# Machine-learning estimates for materials that may not exist (not simulated directly)

Within ML-r2SCAN with hybrid band edges, amorphous Zr0.7Zn0.3O1.24N0.31/GaN (remark: a learned potential made the glass; this method failed a lab check) is found to have a conduction band discontinuity (barrier for electrons) of 0.91 eV.
Within ML-r2SCAN meta-GGA, TiBa (Cmcm, #63) is found to have a room-temperature resistivity of 98 micro-ohm cm.
Within ML-DFT (PBEsol), Al4V3Zn9 (C2/m) is found to have a K_0 of 120 GPa.
Within ML-r2SCAN+rVV10, NaSn(N2O4)F·H2O (P-1, #2) (remark: without LO-TO splitting) is found to have a highest optical phonon frequency at Γ of 3648 cm-1.